Estimates, from a fitted model

Each compound, then its ML-estimated Young's modulus [GPa]
Cu2Sn0.58Ti2.42 intermetallic is 139
yttrium strontium nitride Y6Sr23N (Fm-3m) is 18.0
scandium ytterbium lead oxide Sc0.54Yb1.46Pb2O7 is 177
yttrium iron oxide Y3FeO6 is 175
Ba0.92Ni4Sb7.15Ge4.85 (Im-3) is 116
Rh0.73Ru0.27 intermetallic is 402
rhodium titanium carbide Rh0.04Ti0.96C0.994 is 453
titanium vanadium carbide Ti0.93V0.07C is 459
BaSmS is 52
gadolinium osmium oxide Gd2Os2O7 is 212
SmSiBiO5 is 137
TiSn2 intermetallic is 138
Ta0.33Fe0.335Ga0.0335Al0.3015 is 247
TaTiNbVPC5 is 443
titanium aluminum gallium carbide Ti3Al1.045Ga0.055C1.8 is 288
Nd2Cr2C3 is 154
GdNi2.2Fe0.8 intermetallic is 114
Pd0.98Pt0.02 intermetallic is 132
cerium magnesium silver phosphide Ce2Mg3Ag9P7 is 87
Ca0.92Ni4Sb4.56Sn7.44 is 107
C5HfNbTaVZr is 455
TmPSe4 is 41.3
HfNb2 intermetallic is 75
Rb2MgP2CrO10 is 74